Machine-learning estimates, not calculations

Q: What does estimated r2SCAN+rVV10 give for Pm-3n Nb3Sn(111) on C2/c LuNbO4(22-1) (remark: this method failed a lab check: work of separation)?
A: The ideal work of separation (W_sep) is 1.74 J/m^2.

Q: What does estimated r2SCAN+rVV10 give for Cs(100) [Im-3m] with a Ti6O(0001) [P-31c] overlayer?
A: The ideal work of separation (W_sep) is 1.07 J/m^2.